Machine-learning estimates, not calculations

wurtzite AlN, Si_N-Ni_i pair by ML-HSE06 (remark: shallow levels aren't counted) → transition level above valence band (+1/0) 2.46 eV
alpha-quartz SiO2 (P3221), nearest-neighbour configuration of the I_O substitutional defect and Zn substituting for Si by surrogate HSE06 (remark: shallow levels aren't counted) → ε(+2/+1) − E_V 0.83 eV
wurtzite ZnO, Cl on O's site next to Ga on O's site by surrogate HSE06 (remark: shallow levels aren't counted) → transition level above valence band (+2/0) 1.41 eV
baddeleyite-type HfO2, complex of substitutional B on the Hf sublattice and O substituting for Hf by ML-predicted HSE06 (remark: shallow levels aren't counted) → thermodynamic charge transition level (0/-1) from the valence band 1.68 eV
tetragonal SrTiO3, complex of one Hf atom in place of a host Ti atom and substitutional Hf on the Sr site at nearest-neighbour separation by estimated HSE06 (remark: shallow levels aren't counted) → ε(+1/0) referenced to the valence band edge 3.34 eV
argutite (GeO2), Ga_Ge-Sn_Ge pair by estimated HSE06 (remark: shallow levels aren't counted) → energy of the 0/-1 transition above the valence band top 0.28 eV
Si, substitutional bismuth dopant next to vanadium at an interstitial site by ML-predicted HSE06 (remark: shallow levels aren't counted) → transition level above valence band (+1/0) 0.81 eV
HfZrO4 (Pc), Mg_Hf-V_Zr complex, an ordered alloy by ML-HSE06 (remark: shallow levels aren't counted) → energy of the -3/-4 transition above the valence band top 2.1 eV
monoclinic ZrO2, La_Zr-C_i pair by surrogate HSE06 (remark: shallow levels aren't counted) → thermodynamic charge transition level (0/-1) from the valence band 3.25 eV
4H-SiC, chlorine substituting for carbon paired with a sulfur atom occupying a carbon site by ML-estimated HSE06 (remark: shallow levels aren't counted) → energy of the +4/+3 transition above the valence band top 1.08 eV
zinc-blende SiGe, N_Ge substitutional defect paired with a single H atom replacing Si at nearest-neighbour distance, an ordered alloy by estimated HSE06 (remark: shallow levels aren't counted) → ε(0/-1) − E_V 0.17 eV
wurtzite BeO, Si substituting for O paired with a V_O vacancy by ML-predicted HSE06 (remark: shallow levels aren't counted) → (+2/+1) level measured from the valence band maximum 3.4 eV